Estimates, from a fitted model

For each compound: ML-estimated high-frequency dielectric constant; ML-estimated fundamental band gap [electron volts]; ML-estimated thermal conductivity [W/(m K)]; ML-estimated shear modulus [GPa]
TbBiO₃: 5.1 2.8 1.4 44
Fe0.9Cu0.1Cr2S4: 12 1.0 2.8 39
LuSbO₄: 3.8 4.2 5.2 72
Ge₂H₂Pb₂O₉: 4.1 2.8 3.0 37
Sr₂Mg₂Ga₁₂O₂₂: 3.0 4.8 3.9 42
Cs₀.₈K₀.₂I: 3.0 5.8 0.75 6.7
ZrInPO₆: 3.5 4.9 5.4 70
Zn₂.₂Ni₀.₈N₂ (space group Ia-3): 8 1.4 5.8 66
KMnAsO: 7.0 0.9 3.2 23
Ni₂SiSe₄ (space group Pnma): 10 0.9 2.4 30
Cs3Au2Cl9: 3.2 2.2 0.62 5.5
Fe2W3O8: 5.7 1.1 5.3 62
In₀.₀₉Ga₀.₉₁N: 5.2 2.9 34 110
O₀.₇Te₀.₃: 4.7 3.1 2.9 32
Tb₃Mn₂Fe₃Sb₄S₁₇: 9 0.9 1.0 27
Si₆Cl₉.₉Br₀.₁O₇: 2.3 7.2 2.1 8.0